Estimates, from a fitted model

For each compound: ML-estimated smallest direct gap [electron-volts]; ML-estimated dielectric constant; ML-estimated heat of formation [eV/at.]; ML-estimated thermal conductivity κ [W/mK]
Li2Nb4O11, 3.85 30.3 -2.82 2.8
Co3I2O2, 2.11 7.5 -0.84 3.2
CaH0.2F1.8, 10.84 7.6 -3.92 4.4
Na3W2N5, 2.99 10.7 -0.56 6.9
SnS0.97Se0.03, 1.29 30.6 -0.52 1.3
SrSm5Ga2P3Se7, 1.71 17.4 -1.67 1.0
Sr5Dy3Ag3Te9S2, 1.63 15.3 -1.50 0.73
Al0.2225Ga0.6675N2, 4.25 11.0 -0.18 16
Cu3SeO6 (R3), 2.25 8.8 -0.85 3.0
Cs2GeS3, 3.59 7.2 -1.18 0.79
Cu3GaSe3, 1.00 11.9 -0.42 1.4
BaTl3InTe4, 1.01 28.0 -0.70 0.32
orthorhombic Sn4S3O (No. 62), 1.38 25.5 -0.72 1.2
Mg2Ga2Se5, 1.83 10.6 -1.08 3.0
rhombohedral Al1.2Ga0.8O3 (No. 167), 7.36 11.8 -2.99 12
hexagonal LiSnP (No. 186), 1.67 16.1 -0.43 3.8
SrYCuS3, 2.69 12.9 -1.93 1.7
K4HgCl6, 5.00 6.5 -1.85 0.68
ScS0.7Se0.3I, 2.37 11.7 -1.79 2.3
LaMoN3, 1.91 39.7 -1.05 7.6
YbSiTe3, 1.02 13.7 -0.82 0.9
Ag3As0.73Sb0.27S3, 2.03 21.7 -0.17 0.28
Cs2SnS3, 3.54 7.6 -1.16 0.76
Al0.714B0.306In1.96Ga1.02P4, 2.17 12.2 -0.41 5.2